Calculated results with some random noise added

* silicon, Au_Si-Fe_i pair: approximate HSE06 transition level for 0/-1 relative to the VBM 0.65 eV
* monoclinic HfO2, Ca on Hf's site next to a vacancy of O: approximate HSE06 (0/-1) level measured from the valence band maximum 4.41 eV